Surrogate-model predictions

A defect pair of the Hf vacancy and a substitutional As impurity at the Zr site in HZO (HfZrO4) [#7] (alloy with ordered site occupancy) was studied in estimated DFT-HSE06 (remark: shallow levels aren't counted), where its transition level above valence band (-5/-7) equals 5.27 eV.
Within ML-DFT-HSE06, Ge on B's site next to In on B's site in h-BN [P63/mmc] (remark: shallow levels aren't counted) is found to have a transition level above valence band (0/-1) of 3.23 eV.
Within ML-estimated DFT-HSE06, a defect pair of a substitutional Sb impurity at the Zr site and a substitutional F impurity at the O site in monoclinic zirconia (remark: shallow levels aren't counted) is found to have a transition level above valence band (+2/0) of 3.23 eV.
A defect pair of a substitutional Mn impurity at the Hf site and a substitutional As impurity at the O site in polar orthorhombic hafnium oxide [#29] was studied in ML-predicted DFT-HSE06 (remark: shallow levels aren't counted), where its transition level above valence band (+6/+4) equals 1.18 eV.